Machine-learning estimates, not calculations

ML-r2SCAN+rVV10 predicts that a film of Fm-3m Cu(100) on C2/m Nb2Se(001) has a work of separation of 1.71 J/m².

ML-r2SCAN+rVV10 gives a film of Im-3m W(100) on Pm-3m HoHg(111) a work of separation of 3.47 J/m².

ML-r2SCAN+rVV10 gives a film of P6/mmm BaAg5(0001) on R-3 CaSnF6(11-20) (remark: this method failed a lab check: work of separation) a work of separation of 0.83 J/m².

ML-r2SCAN+rVV10 gives the TiN(001)/N-terminated Ti3AlN(111) interface (remark: this method has passed no lab check, and failed one on pairs that react) a work of separation of 2.14 J/m².

ML-r2SCAN+rVV10 gives a film of P63/mmc Ta3AlC2(0001) on Pn-3m SiC2N4(111) (remark: this method failed a lab check: work of separation) a work of separation of 1.96 J/m².

ML-r2SCAN+rVV10 predicts that a film of Cmcm ScGe2(001) on P-3m1 Sb2Te(0001) has a work of separation of 0.77 J/m².

ML-r2SCAN+rVV10 predicts that a film of Pmmn RuB2(100) on I4/mmm Gd2BiO2(103) has a work of separation of 2.02 J/m².

ML-r2SCAN+rVV10 predicts that a film of P4/mmm BaNb7O9(001) on Pnma SrHfO3(010) (remark: this method failed a lab check: work of separation) has a work of separation of 2.65 J/m².